| Formula | Space group | Theory | Result |
|---|---|---|---|
| Y7Cu16TaO32 | P1 | ML-r²SCAN | hole mass 10 m_e |
| Bi7CrSi8O28 | P1 | ML-r²SCAN | hole mass 12 m_e |
| tetragonal C8H24MnN2Se10Sn4 | I-4 | ML-r2SCAN+rVV10 | hole mass 8 m_e |
| CuTaSe3 | C2/m | ML-r2SCAN+rVV10, averaged at 300 K | mean hole mass 0.9 mₑ |
| Li4MgCo3O8 | C2/m | ML-r2SCAN+U | hole mass 4 m_e |
| orthorhombic Ag3(NO3)2(N3) | Cmc21 | ML-r²SCAN | hole mass 4 m_e |
| orthorhombic CaAs2O(PO4)2 | Pnma | ML-r2SCAN+U | hole mass 4 m_e |
| triclinic Hf8Zr12O37S | P1 | ML-r²SCAN | hole mass 7 m_e |
| half-Heusler TaIrSn | - | ML-r²SCAN | hole mass 0.8 m_e |
| trigonal K2PuCl6 | P-31m | ML-r2SCAN+rVV10 | hole mass 8 m_e |
| 6H-Ba4Ta2O9 | P63/m | ML-r²SCAN | hole mass 7 m_e |
| monoclinic Ca5MgTe6 | C2/m | ML-r2SCAN+rVV10 | hole mass 0.6 m_e |